Properties predicted by machine learning for possibly hypothetical materials (not calculations).

According to ML-HSE06, rhombohedral MgAl2Te2S2 (R-3m, #166) has an estimated bandgap energy of 3.02 eV.

At the ML-HSE06 + SOC level, the In0.125Al0.6875Ga0.1875As/In0.5Al0.5As0.25P0.75 heterojunction, strained to InP (110) (remark: this method failed a lab check) shows a valence band offset (In0.125Al0.6875Ga0.1875As relative to In0.5Al0.5As0.25P0.75) of 0.23 eV.

According to ML-r2SCAN+U, monoclinic Fe10N3OF16 (P2_1/c, #14) has a CBM effective mass of 21.4 mₑ.

According to ML-r2SCAN, orthorhombic ScAlTiO5 (scandium aluminum titanium oxide) (Pbam, #55) has an estimated bandgap energy of 3.32 eV.

At the ML-r2SCAN level, the (110) surface of Ir2OsB2 (Pnnm) shows a specific surface energy of 2.30 J/m².

According to ML-r2SCAN, a-InAsSe (atomic ratio In:As:Se = 17:53:30) (remark: a learned potential made the glass) has a low-frequency dielectric constant of 18.1.

At the ML-r2SCAN level, Ni3W in contact with a-SiO2 (remark: a learned potential made the glass; this method failed a lab check) shows an effective work function (EWF) of 4.32 eV.

According to ML-r2SCAN, triclinic Lu12CoTa3O28 (lutetium cobalt tantalum oxide) (P1, #1) (for T = 300 K) has a lattice contribution to thermal conductivity in the isotopically pure limit of 3.5 W/(m K).

At the ML-HSE06 level, Mn on In's site in BiInTe (Pnma) (remark: further charges may be stable) shows a (+1/0) defect level above the top of the valence band of 0.01 eV.

According to ML-HSE06 + SOC, the AlSb/InAs1−xSbx (x = 0.125) heterojunction, strained to GaAs (001) (remark: this method failed a lab check) has a valence band offset (AlSb relative to InAs0.875Sb0.125) of 0.18 eV.

According to ML-r2SCAN, orthorhombic CuInSnSe4 (copper indium tin selenide) (Imma, #74) (for T = 300 K) has a lattice contribution to thermal conductivity in the isotopically pure limit of 2.92 W/(m K).

At the ML-HSE06 level, a trigonal YScSeO6(0001) slab (P-31c, #163) (from the bulk band edges) shows an ionization energy of 8.17 eV.

According to ML-r2SCAN+rVV10 with HSE06 band edges, a film of Ti(0001) on orthorhombic perovskite-type YAlO3(001) has a Schottky barrier Φn of 2.54 eV.

According to ML-PBEsol, WRh2 (Pnma) has a ρ(300 K) of 25.3 μΩ cm.

According to ML-HSE06, tetragonal Sr2AcAlO5 (strontium actinium aluminum oxide) (I4/mcm, #140) has an estimated bandgap energy of 5.34 eV.

At the ML-r2SCANh level, orthorhombic SrZn(CN2)2 (Ccce, #68) shows an ε∞ of 3.34.

At the ML-r2SCAN level, triclinic ZrRuS4 (zirconium ruthenium sulfide) (P1, #1) shows a K0 of 36.5 GPa.

At the ML-r2SCAN with HSE06 band edges level, Sn_Sb in orthorhombic Sb2O3 (Pccn, #56) (remark: further charges may be stable) shows a (0/−1) defect level above the top of the valence band of 0.86 eV.

According to ML-r2SCAN, PdAg in contact with a-HfSiO4 (remark: a learned potential made the glass) has an unrelaxed W_sep of 0.46 J/m².

According to ML-r2SCAN+rVV10, the Hf(0001)/Ti2O(10-10) interface (remark: this method failed a lab check) has an ideal work of separation of 4.01 J/m².

According to ML-HSE06, N_Se in monoclinic Ca2PoGe3Se8O2 (C2/m, #12) (remark: further charges may be stable) has a (0/−1) defect level above the top of the valence band of 0.37 eV.

According to ML-r2SCAN+rVV10, a-GeBSeS (atomic ratio Ge:B:Se:S = 33:20:18:29) (remark: a learned potential made the glass) has a ΔE_form of -0.23 eV atom⁻¹.

At the ML-r2SCAN level, Cs2Al2C3O10 (Fdd2) shows a CBM effective mass of 0.63 mₑ.

At the ML-r2SCAN+rVV10 level, monoclinic Zn2Ge2SbAs3 (C2, #5) shows an isotope-pure κph at T = 300 K, averaged over directions (BTE, r2SCAN) of 15.3 W/(m K).